Machine-learning estimates, not calculations

Calculations on MoSi2-type TaNi₂ (001)/cubic BaTe (100) with ML-r2SCAN+rVV10 (remark: this method failed a lab check: work of separation) yield a W_sep of 1.37 J/m^2.